Estimates from a network trained on simulations for possibly hypothetical materials (not first-principles results):

ML-r2SCAN meta-GGA gives Ni<sub>2</sub>PtSi in Fmmm, orthorhombic a minimum principal-axis bare plasma energy ħω_p,min of 1.9 eV.

ML-r2SCAN meta-GGA gives MgScReN4 in Imma (at 300 K) a heat-capacity-weighted anharmonic linewidth-to-frequency ratio in percent of 1.2.

ML-r²SCAN+rVV10 gives SrCeCl<sub>6</sub> in Pmmn, orthorhombic a phonon free energy at 50 K of 27 meV atom⁻¹.

ML-r²SCAN with HSE06 band edges predicts that Ca on La's site in LaPdF7 in P21/c (remark: further charges may be stable) has an E<sub>CBM</sub> - E(0/−) of 3.2 eV.

ML-r2SCAN meta-GGA predicts that Hf7Rh2B11 in Pmmm has a CIELAB lightness L* of 76.

ML-r²SCAN+SOC predicts that KNa2PO4 in I-42m has a r2SCAN gap with SOC of 5.1 eV.

ML-r²SCAN+rVV10 predicts that the platinum silicide (011) [Pnma]/ruthenium aluminide (110) [Pm-3m] interface, lattice match 2 has a work function difference (PtSi minus RuAl) of 0.2 eV.

ML-r²SCAN+rVV10 predicts that CuBaAsSe3 in No. 147 has a predicted derivative of the band gap with respect to ln V of 0.2 eV.

ML-r2SCAN meta-GGA predicts that Y<sub>14</sub>Bi<sub>3</sub>Pd<sub>33</sub>Au<sub>2</sub> in P6<sub>4</sub>22, hexagonal has an optical reflectivity R at 650 nm of 52 %.

ML-r2SCAN meta-GGA gives CsHg<sub>2</sub>O<sub>2</sub>I in P6<sub>2</sub>22, hexagonal a Young's modulus E of 23 GPa.

ML-HSE06+SOC predicts that the gallium arsenide–Hg<sub>0.125</sub>Zn<sub>0.6875</sub>Cd<sub>0.0625</sub>Mg<sub>0.125</sub>S<sub>0.9375</sub>Se<sub>0.0625</sub> heterointerface, coherently strained to (110)-oriented InP has a predicted band gap of Hg<sub>0.125</sub>Zn<sub>0.6875</sub>Cd<sub>0.0625</sub>Mg<sub>0.125</sub>S<sub>0.9375</sub>Se<sub>0.0625</sub> of 1.7 eV.

ML-r2SCAN meta-GGA predicts that Cu<sub>2</sub>CdO<sub>2</sub>(SeO<sub>4</sub>) in P-1, triclinic has an energy offset of the second conduction band from the first of 0.1 eV.

ML-r2SCAN meta-GGA gives CaRuTeO<sub>6</sub> in P-31c, trigonal a Θ<sub>CW</sub> of 3 K.

ML-r²SCAN+SOC gives Hg(SO<sub>3</sub>)F in P-1, triclinic a spin splitting Δ<sub>CB</sub> of 0 meV.

ML-HSE06 hybrid DFT gives Cs2Li4AlInF12 in P-1 a predicted E<sub>g</sub> (with SOC) of 8.0 eV.

ML-r2SCAN meta-GGA predicts that ScMnW in Imma, orthorhombic has a λ at the reflectance dip of 512 nm.